1. K2MnSe2 (#72): ML-r2SCAN meta-GGA cohesive energy Ec 3.30 eV atom⁻¹
2. K2Mg2SbAs (#99): ML-r²SCAN+rVV10 atomisation energy per atom including spin-orbit effects 2.65 eV atom⁻¹
3. NpS2Br2 (#12): ML-r²SCAN+rVV10 and r²SCAN electron–LO-phonon coupling constant αe 5.0
4. Mg5RhIn2 (#139): ML-r2SCAN meta-GGA reflectivity at the dip wavelength 66.0 %
5. NdBiO3 (#72): ML-r2SCAN meta-GGA optical index n 2.16
6. CaAu10Ag (#47): ML-r2SCAN meta-GGA real part of the dielectric function at 633 nm -7.6
7. Ag2TaNbO6 (#146): ML-HSE06 hybrid DFT linear birefringence 0.052
8. Ba9H14N3O10S3Tb (P-1): ML-r²SCAN+rVV10 ΔE to next CB 0.18 eV
9. CaZn5 (Pnma): ML-r2SCAN meta-GGA minimum plasma frequency 3.90 eV
10. CuTiO3 (#148), for T = 300 K: ML-r²SCAN+U upper cut-off frequency enclosing 90% of the integrated spectral thermal conductivity κ(ω) 213 cm^-1
11. CdMgO2 (#122): ML-r2SCAN meta-GGA ab-plane hole mass 3.13 m₀
12. HgP (#166): ML-r²SCAN+rVV10 predicted SOC-corrected minimum direct gap 0.88 eV
13. Dy2O2Te (#139): ML-r²SCAN shifted to the HSE06 gap refractive index at 589 nm for light polarized along c 2.46
14. PdNbS2 (#160): ML-r2SCAN meta-GGA cohesive energy Ec 5.04 eV atom⁻¹
15. TbCrSi (P4/nmm): ML-r2SCAN meta-GGA average interband dielectric loss factor ε″ over the 800–2500 nm band 17.4
16. LaScSe3 (#160): ML-r²SCAN+rVV10 vibrational Helmholtz free energy at 1000 K -447 meV atom⁻¹
17. SrGe6N8 (#44): ML-r2SCAN meta-GGA frequency ω of the strongest infrared-active mode 761 cm^-1
18. Na2CaSbH (#123): ML-r²SCAN shifted to the HSE06 gap α_dir(589 nm) 0.6 per μm
19. SrZn2CuGe2 (Ia-3): ML-r2SCAN meta-GGA ε2 at 1 eV excluding the intraband (Drude) term 17.2
20. Rb9Hg5TlTe5 (#82): ML-r²SCAN+rVV10 tensile modulus 21.7 GPa
21. Sr9Lu6Sc3Zn2CdS24 (R-3m): ML-r2SCAN meta-GGA atomic volume 23.6 Å^3/atom
22. TlNpCl6 (#163): ML-r²SCAN+rVV10 shifted to the HSE06 gap refractive index at 589 nm for light polarized along c 2.15
23. Ti3CrSi2 (#65): ML-r2SCAN meta-GGA elastic tensor component C13 108 GPa
24. Na4MoH12IrPt2 (#164): ML-r2SCAN meta-GGA effective hole mass along the crystallographic c axis 2.35 m₀
25. K2SrCd2H8 (#166): ML-r²SCAN shifted to the HSE06 gap refractive index at 589 nm for light polarized along c 1.89
26. Pt2Cu3 (#164): ML-r2SCAN meta-GGA vibrational Helmholtz free energy at 100 K 22.0 meV atom⁻¹
27. Sr2CuNi6Si (#166): ML-r2SCAN meta-GGA unscreened Drude ħω_p 2.47 eV
28. CaAl2Cl8 (#15): ML-r²SCAN+rVV10 elastic tensor component C12 8 GPa
29. SrYZn4AgPt3 (P4/mmm): ML-r2SCAN meta-GGA elastic tensor component C44 26.8 GPa
30. SrGa2SiSe2S4 (#144): ML-HSE06+D3 magnetic moment per atom 0.000 Bohr magnetons per atom
31. Y2ZrRhAl4 (#38): ML-r2SCAN meta-GGA average interband dielectric loss factor ε″ over the 800–2500 nm band 31.3
32. Zr4V3Sb8 (#115): ML-r²SCAN+rVV10 CIELAB lightness 75.6